Within ML-DFT-r2SCAN, ZrRu4Ga3 (R-3m) is found to have a Debye sound velocity v<sub>D</sub> of 3.37 km/s.
Within ML-r2SCAN+U, KLi<sub>3</sub>Fe(C<sub>2</sub>O<sub>4</sub>)<sub>3</sub> (C2/c) is found to have a max. phonon frequency of 1739 cm^-1.
CsSrInS<sub>3</sub> (cesium strontium indium sulfide) (P1) was studied in ML-DFT-HSE06, where its n equals 1.98.
Within ML-DFT-r2SCAN, Y4ScV2Cd2Co8 (I4/mmm) is found to have a vibrational free energy at 200 K of 8.9 meV/atom.
ZnPd4Cu3 (I4/mmm) was studied in ML-DFT-r2SCAN, where its C<sub>66</sub> equals 34.9 GPa.
SrAs<sub>2</sub>S<sub>4</sub> (Fddd) was studied in ML-r2SCAN+rVV10, where its electron effective mass along c equals 1.11 m₀.
Within ML-r2SCAN+rVV10 with HSE06 band edges, a fluorine-on-selenium substitution in W<sub>7</sub>MoSe<sub>16</sub> (tungsten molybdenum selenide) (P-6m2) (in the growth that favours it most) (remark: further charges may be stable) is found to have a formation energy in the +1 charge state with the Fermi level at the valence band maximum of 1.11 eV.
MgZrRhGa (F-43m) was studied in ML-DFT-r2SCAN, where its cell volume per atom equals 16.8 Å³ per atom.